A fitted model's guesses for materials that may not exist (not calculations):

Q: What does ML-r2SCAN give for GaCrZr(10-10) (P-62m, no. 189)?
A: The tensile surface stress averaged over directions is 1.06 N/m.

Q: What does ML-r2SCAN+rVV10 give for Nb(110) on TiSi2(001) (C54 structure) (remark: this method failed a lab check)?
A: The work of adhesion (at most twice the metal's surface energy) is 4.49 J/m².

Task: estimate the ML-r2SCAN result for VGe3 (Pmmn).
Answer: highest plasma frequency 3.31 eV

Q: What does ML-r2SCAN give for Mo2SrO4 (P4/mbm, no. 127)?
A: The density is 6.31 g/cm³.